| formula | symmetry | case | functional | remark | result |
|---|---|---|---|---|---|
| a-Mg–Te–Se (16 at.% Mg, 41 at.% Te and 43 at.% Se) | - | - | ML-r2SCAN+rVV10 | a learned potential made the glass | E_form -0.2 eV/atom |
| Ga(010) coating on rhombohedral trifluoride-structured AlF₃(011̄2) | - | - | ML-r2SCAN+rVV10 with HSE06 band edges | - | Schottky barrier to the conduction band 2.3 eV |
| BaSr₃Ir₄O₁₂ | P2₁ | - | ML-r2SCAN+rVV10 | - | modulus of rigidity (G) 49 GPa |
| GaAlAs₂ | R3m | aluminum self-interstitial (Alᵢ) | ML-HSE06 hybrid DFT | further charges may be stable | ε(+/0) − Ev 1.8 eV |
| MgZn₄O₅ | I4̄m2 | zinc self-interstitial (Znᵢ) | ML-HSE06 hybrid DFT | further charges may be stable | ε(+/0) − Ev 2.8 eV |
| CaAg3Zn | I4mm | - | ML-r2SCAN meta-GGA | - | formation enthalpy -0.1 eV/atom |
| Mg3Ga2P4 | Pbam | Ga on P's site | ML-r2SCAN+rVV10 with HSE06 band edges | further charges may be stable | ε(+/0) − Ev 0.4 eV |
| NiZnAl4 | R-3m | - | ML-r2SCAN meta-GGA | - | predicted bandgap energy 0.0 eV |
| AsAlO3 | C2/m | S on As's site | ML-DD-RSH-CAM | further charges may be stable | ε(+/0) − Ev 3.6 eV |
| CsLuS₂ | P6₃/mmc | - | ML-r2SCAN meta-GGA | - | isotopically pure average lattice thermal conductivity at 300 K (r2SCAN, BTE) 4 W/(m·K) |
| a-SiHfTiWOx (Si:Hf:Ti:W = 53:21:14:12) | - | - | ML-r2SCAN+rVV10 | a learned potential made the glass | E 66 GPa |
| amorphous Hf73Mo15Si12 oxide | - | - | ML-r2SCAN with HSE06's shift | a learned potential made the glass; this method failed a lab check | predicted optical band gap (Tauc) 4.0 eV |
| Rh₂GeAs | Pmc2₁ | - | ML-r2SCAN meta-GGA | - | ħω_p 3.4 eV |
| Ag5CoZn2 | Pbam | - | ML-r2SCAN meta-GGA | - | formation enthalpy 0.1 eV/atom |
| Pm-3m Sc3InN(100) on Fm-3m Cu(111) | - | - | ML-r2SCAN+rVV10 | this method failed a lab check | ideal work of separation (W_sep) 2.7 J m-2 |
| In0.375Ga0.625As/InN0.5625Sb0.4375 on InAs(001) | - | - | ML-HSE06 with spin–orbit coupling | this method failed a lab check | band offset CBM(second layer) − CBM(first layer) 0.2 eV |
| a-Si-Al-Sr-O-N (cation ratio Si:Al:Sr = 84:8:8, N/(N+O) = 0.13) | - | - | ML-r2SCAN meta-GGA | a learned potential made the glass | dielectric constant κ (static) 5.5 |
| Os3Pd3O11 | Pn-3 | (110) surface | ML-r2SCAN meta-GGA | - | work function Φ 5.9 eV |
| a-Ge–As–Se (24 at.% Ge, 55 at.% As and 21 at.% Se) | - | - | an ML model of a learned potential | - | dens. 4.6 g/cc |
| Ga₂SbP | R3m | antimony vacancy (VSb) | ML-DD-RSH-CAM | further charges may be stable | ε(0/-) − Ev 0.2 eV |
| Pa-3 FeS2(100) on P4/nmm AgLaOS(001) | - | - | ML-r2SCAN+rVV10 | this method failed a lab check | ideal work of separation (W_sep) 1.1 J m-2 |
| amorphous Sb33As27S40 | - | - | ML-HSE06 hybrid DFT | a learned potential made the glass | predicted band gap excluding tail states 1.9 eV |
| In0.5Al0.5As0.75Sb0.25/In0.1875Al0.3125Ga0.5Sb on In0.625Al0.375As(001) | - | - | ML-HSE06 with spin–orbit coupling | this method failed a lab check | band offset CBM(second layer) − CBM(first layer) 0.4 eV |
| CaB₂C₂ | I4/mcm | osmium replacing boron (OsB), in the growth that favours it most | ML-r2SCAN with HSE06 band edges | further charges may be stable | defect formation energy at mid-gap 3.0 eV |